formula, space group, functional, remark, result
Pb6WO6(BO3)2, Cmcm, ML-r2SCAN meta-GGA, -, estimated VBM–CBM gap 2.7 eV
Ca2CuGe3, R3m, ML-r2SCAN meta-GGA, -, shear modulus 42 GPa
Y2Ga4Cu3Sn3P12, Fmm2, ML-r²SCAN+rVV10, -, estimated VBM–CBM gap 0.0 eV
MgGaFeCuS5, C2, ML-r2SCAN meta-GGA, -, estimated VBM–CBM gap 0.1 eV
Ti3Pd5/CdTe(001) Schottky junction, -, ML-r²SCAN with HSE06 band edges, this method failed a lab check, electron injection barrier 0.4 eV
OsO2F3, Pc, ML-r²SCAN+rVV10, -, effective mass of holes 29 m_0
amorphous Hf40La33Al27 oxynitride with 20% N, -, ML-r²SCAN with HSE06's shift, a learned potential made the glass; this method failed a lab check, estimated optical band gap (Tauc) 4.0 eV
Pm-3m BaNbO3(110) on Pm-3m KMgF3(100), -, ML-r²SCAN+rVV10, this method failed a lab check, separation work 1.0 J m-2